Machine-learning estimates for possibly hypothetical materials (not calculations).

Task: estimate the ML-r2SCAN+U result for CoPtIn<sub>2</sub>O<sub>6</sub> [Pbam].
Answer: min(E<sub>non</sub>-FM) − E<sub>FM</sub> -4 meV per magnetic atom

Q: What does ML-DFT-r2SCAN give for Ni<sub>3</sub>Pt<sub>2</sub> [F-43m]?
A: The min(E<sub>non</sub>-FM) − E<sub>FM</sub> is 32 meV per magnetic atom.

Q: What does ML-r2SCAN+rVV10 give for RuIr<sub>2</sub>O<sub>7</sub> [P2<sub>1</sub>2<sub>1</sub>2]?
A: The min(E<sub>non</sub>-FM) − E<sub>FM</sub> is -11 meV per magnetic atom.

Task: estimate the ML-r2SCAN+rVV10 result for Sr<sub>4</sub>Fe<sub>9</sub>O<sub>17</sub> [C2].
Answer: min(E<sub>non</sub>-FM) − E<sub>FM</sub> -268 meV per magnetic atom

Task: estimate the ML-r2SCAN+U result for Sr2BiCoO5 [Pbcm].
Answer: min(E<sub>non</sub>-FM) − E<sub>FM</sub> -17 meV per magnetic atom

Q: What does ML-DFT-r2SCAN give for Mn<sub>2</sub>PdIn [I4/mmm]?
A: The min(E<sub>non</sub>-FM) − E<sub>FM</sub> is -65 meV per magnetic atom.

Q: What does ML-DFT-r2SCAN give for SrCuOSe [Cmme]?
A: The min(E<sub>non</sub>-FM) − E<sub>FM</sub> is -24 meV per magnetic atom.

Q: What does ML-DFT-r2SCAN give for ZrTiMnAl<sub>3</sub> [P6<sub>3</sub>mc]?
A: The min(E<sub>non</sub>-FM) − E<sub>FM</sub> is -77 meV per magnetic atom.

Q: What does ML-DFT-r2SCAN give for Ag<sub>16</sub>Sc<sub>8</sub>OsSe<sub>4</sub>(PSe<sub>4</sub>)<sub>7</sub> [P1]?
A: The min(E<sub>non</sub>-FM) − E<sub>FM</sub> is -2 meV per magnetic atom.

Task: estimate the ML-DFT-HSE06 result for MnPt3O8 [R-3m].
Answer: min(E<sub>non</sub>-FM) − E<sub>FM</sub> -7 meV per magnetic atom

Task: estimate the ML-DFT-r2SCAN result for Li<sub>2</sub>CoN [P-3m1].
Answer: min(E<sub>non</sub>-FM) − E<sub>FM</sub> -194 meV per magnetic atom

Task: estimate the ML-DFT-r2SCAN result for NaEuH<sub>3</sub> [Fm-3m].
Answer: min(E<sub>non</sub>-FM) − E<sub>FM</sub> 7 meV per magnetic atom

Task: estimate the ML-r2SCAN+rVV10 result for Ni<sub>2</sub>IrO<sub>4</sub> [P2/m].
Answer: min(E<sub>non</sub>-FM) − E<sub>FM</sub> -59 meV per magnetic atom

Task: estimate the ML-r2SCAN+rVV10 result for La<sub>4</sub>Eu<sub>5</sub>In<sub>3</sub>CoBr<sub>6</sub> [P4mm].
Answer: min(E<sub>non</sub>-FM) − E<sub>FM</sub> -5 meV per magnetic atom

Q: What does ML-DFT-r2SCAN give for Eu<sub>4</sub>MgN<sub>3</sub>P<sub>2</sub> [Pnma]?
A: The min(E<sub>non</sub>-FM) − E<sub>FM</sub> is 13 meV per magnetic atom.

Q: What does ML-r2SCAN+U give for Ba2Sr6Si5Re3O24 [P4/mmm]?
A: The min(E<sub>non</sub>-FM) − E<sub>FM</sub> is -202 meV per magnetic atom.

Task: estimate the ML-r2SCAN+U result for CuGa<sub>8</sub>Ba<sub>7</sub>O<sub>24</sub> [Pc].
Answer: min(E<sub>non</sub>-FM) − E<sub>FM</sub> -2 meV per magnetic atom

Q: What does ML-DFT-r2SCAN give for NbO₁₂Pu₆ [R-3]?
A: The min(E<sub>non</sub>-FM) − E<sub>FM</sub> is 9 meV per magnetic atom.

Q: What does ML-DFT-r2SCAN give for Nb<sub>3</sub>CoC<sub>4</sub> [Cmmm]?
A: The min(E<sub>non</sub>-FM) − E<sub>FM</sub> is -16 meV per magnetic atom.

Q: What does ML-DFT-r2SCAN give for CoTa<sub>5</sub> [P6/mmm]?
A: The min(E<sub>non</sub>-FM) − E<sub>FM</sub> is -8 meV per magnetic atom.

Task: estimate the ML-DFT-r2SCAN result for CoCuNi<sub>3</sub>Pd<sub>3</sub>S<sub>8</sub> [P1].
Answer: min(E<sub>non</sub>-FM) − E<sub>FM</sub> -3 meV per magnetic atom

Task: estimate the ML-DFT-r2SCAN result for Mn<sub>3</sub>Pd<sub>12</sub>Au [P4/mmm].
Answer: min(E<sub>non</sub>-FM) − E<sub>FM</sub> -1 meV per magnetic atom

Task: estimate the ML-DFT-PBEsol result for InV<sub>2</sub>O<sub>6</sub> [P4<sub>2</sub>/mnm].
Answer: min(E<sub>non</sub>-FM) − E<sub>FM</sub> 1 meV per magnetic atom

Q: What does ML-DFT-r2SCAN give for Nb<sub>3</sub>Co<sub>2</sub>Ge<sub>7</sub> [Cmmm]?
A: The min(E<sub>non</sub>-FM) − E<sub>FM</sub> is -3 meV per magnetic atom.